Estimates, from a fitted model

For each compound: ML-estimated band gap E_g [eV]; ML-estimated formation enthalpy [eV/atom]
V₀.₉₉Cr₀.₀₁Se: 0.9, -0.96
Cs₀.₈K₀.₂CoO₂: 1.3, -1.50
CsBiBaSe₃: 1.3, -1.29
SiI3.75Cl0.25: 3.2, -0.48
BaV₂BiS₆: 0.76, -1.15
Br₃HgK: 3.1, -1.17
Ag2InAlSe4: 1.9, -0.59
Ga2SnHg6Se11: 1.1, -0.39
Tm0.16Lu1.84O3: 5.6, -3.89
VRh(SeO4)2: 1.8, -1.31
K₂.₅₅Li₀.₄₅CaMnN₃: 1.1, -0.56
In1.61Al0.39ZnSe4: 2.1, -0.78
La₀.₇Ce₀.₃SiO₄: 3.7, -3.47
CoGeSb: 0.27, -0.16
La₈Sc₂Te₁₅: 0.45, -1.70
LiLa(IO₃)₄: 4.4, -1.06